{"compound": "(110) Ba4Sb2Te surface", "space_group": "I-42d, no. 122", "method": "ML-r2SCAN+rVV10", "E_vac − E_VBM [eV]": 3.47}
{"compound": "Ga2BAs3O12", "space_group": "P63/m", "system": "(0001) surface", "method": "ML-r²SCAN", "E_vac − E_VBM [eV]": 7.40}
{"compound": "Na2Cu2ThTe4", "space_group": "C2/m", "system": "(130) surface", "method": "ML-r²SCAN", "E_vac − E_VBM [eV]": 4.42}
{"compound": "(101) LiYMgMoO6 surface", "space_group": "P21, no. 4", "method": "ML-r2SCAN+rVV10", "E_vac − E_VBM [eV]": 6.33}